Surrogate-model predictions for materials that may not exist (not first-principles results):

Calculations on N_Se in Ag2Ga2SeS3 [C2, #5] with ML-hybrid DFT (HSE06) (remark: further charges may be stable) yield an acceptor ionization energy (0/-) of 0.40 eV.

With ML-hybrid DFT (HSE06), we obtain for Ga4GeO8 [C2/m, #12] a high-frequency dielectric constant of 3.46.

Calculations on the (100) surface plane of scandium vanadate (ScVO4) [I-4, #82] with ML-DFT (r2SCAN) yield an ionization energy of 8.15 eV.

Calculations on C9H9ClMg4 [P-1] with ML-r2SCAN+rVV10 yield an electron effective mass m* of 1.60 mₑ.

Calculations on an InAsP (P content 75%)/MgS heterostructure, strained to AlP (001) with ML-HSE06+SOC (remark: this method failed a lab check) yield a barrier height for electrons going from the first layer to the second layer of 0.79 eV.

With ML-DFT (r2SCAN), we obtain for an isolated Sr solute atom in α-tantalum an enthalpy of dissolution of the solute from its elemental form of 4.22 eV.

With ML-DFT (r2SCAN), we obtain for Ga32O47Te [C2] (at 300 K) a kL (no isotope scattering) of 7.1 W/(m K).

With ML-hybrid DFT (HSE06), we obtain for FeTi2NbO8 [Amm2, #38] a high-frequency dielectric constant of 5.75.

Calculations on an amorphous SiO2/HfO2 gate stack with 75% Ti–25% Sn oxide dipole layer with ML-DFT (r2SCAN) (remark: a learned potential made the glass; this method failed a lab check; the HfO2 is largely crystalline) yield a ΔVt of -0.130 V.

Calculations on Sc2Rh5Ge [Pbam] with ML-DFT (r2SCAN) yield a plasma energy ħω_p of 3.15 eV.

Calculations on the (311) surface of Hg2Si3 [Fdd2] with ML-r2SCAN+rVV10 yield a specific surface energy of 0.63 J m⁻².

Calculations on YScPd4Zn2 [R-3m, #166] with ML-DFT (r2SCAN) yield a shear modulus of elasticity of 23.8 GPa.

Calculations on Zr2Ir2Sn [P4/mbm, #127] with ML-DFT (r2SCAN) yield a plasma energy ħω_p of 3.82 eV.

With ML-r2SCAN, with HSE06's ε∞, we obtain for Gd6Y2Ru3O20 [P212121, #19] a static dielectric constant κ of 20.7.

With ML-DFT (r2SCAN), we obtain for a Tl3Sr/a-HfO2 gate stack (remark: a learned potential made the glass) a W_sep (unrelaxed) of 1.47 J m⁻².

With ML-r2SCAN+rVV10, we obtain for Fm-3m PbSe(100) on C2/c SrAl4O7(110) (remark: this method failed a lab check) a work per unit area to separate the interface into two free surfaces of 1.01 J m⁻².